Machine-learning estimates, not calculations

cubic zinc selenide, substitutional Be on the Zn site neighboring substitutional Sn on the Zn site / ML-estimated HSE06 hybrid DFT (remark: shallow levels aren't counted) / transition level above valence band (+2/0): 1.55 eV
rutile titanium dioxide in P42/mnm, tetragonal, substitutional Br on the O site neighboring substitutional Sn on the Ti site / surrogate HSE06 hybrid DFT (remark: shallow levels aren't counted) / transition level above valence band (+4/+3): 0.22 eV
ZrSiO4 in I41/amd, Ge migration by the interstitial mechanism, zircon-type, charge +2 / ML-predicted r2SCAN meta-GGA / migration barrier: 0.57 eV
α-aluminum oxide in R-3c, rhombohedral, substitutional Zn on the Al site neighboring interstitial O / ML-predicted HSE06 hybrid DFT / binding energy (positive if they attract) (between neutral defects): 1.16 eV
monoclinic hafnia in P21/c, monoclinic, Cr at an interstitial site neighboring Li at an interstitial site / ML-estimated HSE06 hybrid DFT (remark: shallow levels aren't counted) / transition level above valence band (+1/0): 4.57 eV
bixbyite In2O3 in Ia-3, Ga on O's site next to interstitial Mn / surrogate HSE06 hybrid DFT / binding energy (positive if they attract) (between neutral defects): 1.68 eV
silicon-I, Fe at an interstitial site neighboring N at an interstitial site / surrogate HSE06 hybrid DFT / binding energy (positive if they attract) (between neutral defects): 1.46 eV
zinc-blende GeSi in F-43m, cubic, substitutional vanadium on the Ge site neighboring O at an interstitial site, ordered alloy structure / ML-HSE06 hybrid DFT (remark: shallow levels aren't counted) / transition level below conduction band (+1/-1): 0.52 eV
β-gallium(III) oxide, substitutional C on the Ga site neighboring the Ga vacancy / surrogate HSE06 hybrid DFT (remark: shallow levels aren't counted) / transition level below conduction band (+2/+1): 2.98 eV
C in Fd-3m, Fe migration by the interstitial mechanism, diamond-cubic, charge +2 / estimated HSE06 hybrid DFT / migration barrier: 2.26 eV
4H-silicon carbide, substitutional As on the Si site neighboring substitutional La on the Si site / surrogate HSE06 hybrid DFT / binding energy (positive if they attract) (between neutral defects): 2.62 eV
zircon-type hafnium silicate, substitutional W on the Hf site neighboring the Si vacancy / ML-estimated HSE06 hybrid DFT / binding energy (positive if they attract) (W_Hf(+2) + v_Si(0) → W_Hf–v_Si(+2)): 0.31 eV
HfZrO4 (HZO) in Pc, monoclinic, substitutional Ta on the Zr site neighboring the Hf vacancy, ordered alloy structure / ML-predicted HSE06 hybrid DFT / binding energy (positive if they attract) (Ta_Zr(+1) + v_Hf(-4) → Ta_Zr–v_Hf(-3)): 0.93 eV
InP (indium phosphide) in F-43m, cubic, diffusion of In-site W via In vacancies, zinc-blende, 2- charge state / ML-HSE06 hybrid DFT / migration barrier: 2.19 eV
LiTaO3 (lithium tantalate) in R3c, rhombohedral, Mn interstitial migration, rhombohedral, neutral charge state / estimated r2SCAN meta-GGA / migration barrier: 0.88 eV
ZB gallium arsenide, substitutional Mo on the Ga site neighboring substitutional Si on the Ga site / ML-estimated HSE06 hybrid DFT (remark: shallow levels aren't counted) / transition level above valence band (+1/0): 0.89 eV
diamond-cubic germanium in Fd-3m, cubic, substitutional Zn neighboring H at an interstitial site / ML-estimated HSE06 hybrid DFT / binding energy (positive if they attract) (Zn_Ge(-2) + H_i(+1) → Zn_Ge–H_i(-1)): 1.1 eV
GaP (gallium phosphide) in F-43m, cubic, Co interstitial migration, zinc-blende, 3+ charge state / surrogate HSE06 hybrid DFT / migration barrier: 1.28 eV
BAs (boron arsenide) in F-43m, cubic, Mn interstitial migration, zinc-blende, 2+ charge state / ML-HSE06 hybrid DFT / migration barrier: 1.85 eV
α-quartz silica, substitutional Nb on the Si site neighboring substitutional S on the O site / ML-estimated HSE06 hybrid DFT / binding energy (positive if they attract) (Nb_Si(+1) + S_O(+1) → Nb_Si–S_O(+2)): -0.46 eV
rutile tin dioxide, substitutional C on the Sn site neighboring substitutional Ga on the O site / surrogate HSE06 hybrid DFT (remark: shallow levels aren't counted) / transition level above valence band (+1/0): 2.55 eV
hexagonal gallium nitride, substitutional Ca on the Ga site neighboring substitutional Sb on the Ga site / surrogate HSE06 hybrid DFT / binding energy (positive if they attract) (Ca_Ga(-1) + Sb_Ga(+2) → Ca_Ga–Sb_Ga(+1)): 0.93 eV
cubic yttria, substitutional W on the Y site neighboring Ni at an interstitial site / ML-HSE06 hybrid DFT / binding energy (positive if they attract) (W_Y(0) + Ni_i(0) → W_Y–Ni_i(0)): 0.92 eV
w-aluminum nitride, Be at an interstitial site neighboring Ni at an interstitial site / ML-predicted HSE06 hybrid DFT (remark: shallow levels aren't counted) / transition level above valence band (+3/+2): 1.14 eV